ML estimates for real and hypothetical materials:

* AlGaAs (Al content 12.5%)–Al0.1875Ga0.8125As0.75Sb0.25 heterointerface grown on GaAs(001): ML-HSE06+SOC (remark: this method failed a lab check) conduction band offset (second layer relative to the first layer) 0.12 eV
* InGaP (In content 12.5%)–AlGaAs (Al content 68.75%) heterointerface grown on GaAs(001): ML-HSE06+SOC (remark: this method failed a lab check) conduction band offset (second layer relative to the first layer) 0.13 eV
* CdMgTe (Cd content 75%)–MgSeTe (Te content 87.5%) heterointerface grown on CdTe(001): ML-HSE06+SOC (remark: this method failed a lab check) conduction band offset (second layer relative to the first layer) 0.66 eV
* ZnS0.4375Se0.375Te0.1875–In0.5Al0.25Ga0.25As heterointerface grown on GaAs(001): ML-HSE06+SOC (remark: this method failed a lab check) conduction band offset (second layer relative to the first layer) -0.33 eV